Estimates, from a fitted model

For each compound: ML-estimated formation enthalpy [eV/atom]; ML-estimated average atomic volume [Å^3]
Be6Mn -0.10 8.57
CuHg6Rb6Te7O28 -1.21 16.77
Ni0.1132Fe2.7168O4 -1.68 10.15
Ce2P6 (space group P2_1/c) -0.96 20.6
CaSi3 -0.29 18.84
Ta5Sb3 -0.23 19.76
Sn3P2 -0.14 23.1
ClF -0.50 20.0